Ba2AlSnSe5 (Cmc21) | ML-r2SCAN+rVV10 | 450 nm reflectance: 26.3 %
Y2Rh3PdZn4 (P-4m2) | ML-r2SCAN | 450 nm reflectance: 55.7 %
Sn2ScCu (Pnma) | ML-r2SCAN | 450 nm reflectance: 57.5 %
Mg3ZrV22S44 (R3m) | ML-r2SCAN | 450 nm reflectance: 31.3 %
Mn2ZrSbO8 (Cmmm) | ML-r2SCAN+U | 450 nm reflectance: 18.2 %
Hf41C33S3 (Cmcm) | ML-r2SCAN | 450 nm reflectance: 40.4 %
Zr3Ru2HfGa3 (P-62m) | ML-r2SCAN | 450 nm reflectance: 51.8 %
BaRhSe3 (I4mm) | ML-r2SCAN | 450 nm reflectance: 35.1 %
La2CuPt3Nb4 (P-4m2) | ML-r2SCAN | 450 nm reflectance: 51.1 %
Sn2Se3 (tin sesquiselenide) (P-31c) | ML-r2SCAN | 450 nm reflectance: 39.5 %
Hf2Nb5Re3As7Pb (P-4m2) | ML-r2SCAN | 450 nm reflectance: 49.4 %
InNi3PdPt (Cmmm) | ML-r2SCAN | 450 nm reflectance: 57.6 %
BaYMg6 (P-6m2) | ML-r2SCAN | 450 nm reflectance: 59.4 %
Sr2Ni3Pd (R-3m) | ML-r2SCAN | 450 nm reflectance: 47.7 %
ScZr4Bi (Cmmm) | ML-r2SCAN | 450 nm reflectance: 51.1 %
Sc2PtGe (Amm2) | ML-r2SCAN | 450 nm reflectance: 47.8 %
Sc2In8Ga5Ni4 (P-6m2) | ML-r2SCAN | 450 nm reflectance: 62.6 %
CaCdGe (Pnma) | ML-r2SCAN | 450 nm reflectance: 59.1 %
Ag5Sb5Te14 (C2/m) | ML-r2SCAN+rVV10 | 450 nm reflectance: 57.8 %
Sc2NbPt3 (R-3m) | ML-r2SCAN | 450 nm reflectance: 51.0 %
LaAuZn (P-6m2) | ML-r2SCAN | 450 nm reflectance: 49.6 %
Hf2TiPdRh3 (P-1) | ML-r2SCAN | 450 nm reflectance: 48.4 %
Al2TiPt3 (Immm) | ML-r2SCAN | 450 nm reflectance: 49.8 %
Pd3Ni3Si7 (Amm2) | ML-r2SCAN | 450 nm reflectance: 48.8 %